Approximate values from a learned model for possibly hypothetical materials

When the (010) surface plane of Nb₂Ga₃Ge [C2/m, no. 12] is calculated with ML-r2SCAN, the surface energy is 1.4 J/m².

We ran ML-r2SCAN on SrCaYMg₃ [C2/m, no. 12] and found that its predicted band gap is 0.0 eV.